According to ML-r2SCAN+U, ZrV4CuO9 in P21, No. 4 has a volume scaling exponent of the magnetic moment of 0.2.
At the ML-DD-r2SCANH level, Cs2AgTmF6 in I4/m, No. 87 (remark: 4f levels left out) shows a difference between the lowest direct and fundamental band gaps (E_dir − Eg) in DD-r2SCANH of 0.18 eV.